Cu(100)/ML PdSe2 by ML-r2SCAN+rVV10 → energy per unit area to separate the interface into unrelaxed slabs 2.01 J m-2
Zr(0001)/ML α-In2Se3 (octahedral In down) by ML-r2SCAN+rVV10 → energy per unit area to separate the interface into unrelaxed slabs 6.28 J m-2
monolayer InSe on Pd(110) by ML-r2SCAN+rVV10 → energy per unit area to separate the interface into unrelaxed slabs 1.36 J m-2
monolayer α-In2Se3 (octahedral In down) on WSi2(110) by ML-r2SCAN+rVV10 → energy per unit area to separate the interface into unrelaxed slabs 1.44 J m-2
Sn(100)/ML α-In2Se3 (tetrahedral In down) by ML-r2SCAN+rVV10 → energy per unit area to separate the interface into unrelaxed slabs 0.30 J m-2
monolayer WSi2N4 on Sn(101) by ML-r2SCAN+rVV10 → energy per unit area to separate the interface into unrelaxed slabs 0.29 J m-2
MoSi2(110)/ML GaTe by ML-r2SCAN+rVV10 → energy per unit area to separate the interface into unrelaxed slabs 0.81 J m-2
Ag(100)/ML GaSe by ML-r2SCAN+rVV10 → energy per unit area to separate the interface into unrelaxed slabs 0.52 J m-2
monolayer SnO on PdBi2 by ML-r2SCAN+rVV10 → energy per unit area to separate the interface into unrelaxed slabs 0.25 J m-2
monolayer WS2 on Td-MoTe2 by ML-r2SCAN+rVV10 → energy per unit area to separate the interface into unrelaxed slabs 0.26 J m-2
monolayer SnS on Ir(110) by ML-r2SCAN+rVV10 → energy per unit area to separate the interface into unrelaxed slabs 3.60 J m-2
HfTe2/ML HfSe2 by ML-r2SCAN+rVV10 → energy per unit area to separate the interface into unrelaxed slabs 0.23 J m-2
Pb(100)/ML ZrSe3 by ML-r2SCAN+rVV10 → energy per unit area to separate the interface into unrelaxed slabs 0.72 J m-2
monolayer PdSe2 on TiC(100) by ML-r2SCAN+rVV10 → energy per unit area to separate the interface into unrelaxed slabs 0.98 J m-2
Rh(111)/ML BiOBr by ML-r2SCAN+rVV10 → energy per unit area to separate the interface into unrelaxed slabs 0.60 J m-2
TaN(110)/ML GaTe by ML-r2SCAN+rVV10 → energy per unit area to separate the interface into unrelaxed slabs 1.56 J m-2
monolayer ZrNCl on ZrC(100) by ML-r2SCAN+rVV10 → energy per unit area to separate the interface into unrelaxed slabs 0.52 J m-2
NbC(100)/ML WS2 by ML-r2SCAN+rVV10 → energy per unit area to separate the interface into unrelaxed slabs 0.61 J m-2
Rh(111)/ML PbI2 by ML-r2SCAN+rVV10 → energy per unit area to separate the interface into unrelaxed slabs 0.70 J m-2
Pd(111)/ML PtSe2 by ML-r2SCAN+rVV10 → energy per unit area to separate the interface into unrelaxed slabs 1.69 J m-2
Ag(111)/ML PtS2 by ML-r2SCAN+rVV10 → energy per unit area to separate the interface into unrelaxed slabs 0.89 J m-2
Cu(111)/ML GaS by ML-r2SCAN+rVV10 → energy per unit area to separate the interface into unrelaxed slabs 0.61 J m-2
ZrC(100)/ML MoS2 by ML-r2SCAN+rVV10 → energy per unit area to separate the interface into unrelaxed slabs 0.58 J m-2
VN(100)/ML WS2 by ML-r2SCAN+rVV10 → energy per unit area to separate the interface into unrelaxed slabs 0.57 J m-2
Au(100)/ML WSi2N4 by ML-r2SCAN+rVV10 → energy per unit area to separate the interface into unrelaxed slabs 0.50 J m-2
HfN(100)/ML WSi2N4 by ML-r2SCAN+rVV10 → energy per unit area to separate the interface into unrelaxed slabs 0.70 J m-2
Ni(111)/ML WSi2N4 by ML-r2SCAN+rVV10 → energy per unit area to separate the interface into unrelaxed slabs 0.51 J m-2
VSe2/ML GaTe by ML-r2SCAN+rVV10 → energy per unit area to separate the interface into unrelaxed slabs 0.26 J m-2
monolayer PbI2 on Cu3Au(111) by ML-r2SCAN+rVV10 → energy per unit area to separate the interface into unrelaxed slabs 0.39 J m-2
RhTe2/ML α-In2Se3 (tetrahedral In down) by ML-r2SCAN+rVV10 → energy per unit area to separate the interface into unrelaxed slabs 0.28 J m-2
Sn(100)/ML α-In2Se3 (octahedral In down) by ML-r2SCAN+rVV10 → energy per unit area to separate the interface into unrelaxed slabs 0.46 J m-2
Au(111)/ML GeSe by ML-r2SCAN+rVV10 → energy per unit area to separate the interface into unrelaxed slabs 0.89 J m-2